Predictions of a model fitted to DFT for known or invented materials.

ML-HSE06 run on K3Mg2SbO6 in C2/m, K vacancy (remark: further charges may be stable) finished: transition level above valence band (0/-1) = 0.68 eV
ML-r2SCAN+rVV10 with HSE06 band edges run on ZnLi2SiS4 in Pc, monoclinic, Li self-interstitial (remark: further charges may be stable) finished: transition level above valence band (0/-1) = 3.86 eV
ML-r2SCAN with HSE06 band edges run on ZrSb4O8 in P-4b2, Mg on O's site (remark: further charges may be stable) finished: transition level above valence band (0/-1) = 2.61 eV
ML-r2SCAN with HSE06 band edges run on SrGeTeO6 in P312, trigonal, Li on the Sr site (remark: further charges may be stable) finished: transition level above valence band (0/-1) = 1.54 eV
ML-HSE06 run on Li2MgGe in P-43m, B on Ge's site (remark: further charges may be stable) finished: transition level above valence band (0/-1) = 0.00 eV
ML-r2SCAN with HSE06 band edges run on Sr2ScGaS5 in Cmc21, Ge on S's site (remark: further charges may be stable) finished: transition level above valence band (0/-1) = 1.91 eV
ML-DD-RSH-CAM run on MgZn7O8 in P3m1, Li on Mg's site (remark: further charges may be stable) finished: transition level above valence band (0/-1) = 1.48 eV
ML-r2SCAN with HSE06 band edges run on TiCuNaS3 in Pnma, orthorhombic, N on the S site (remark: further charges may be stable) finished: transition level above valence band (0/-1) = 0.06 eV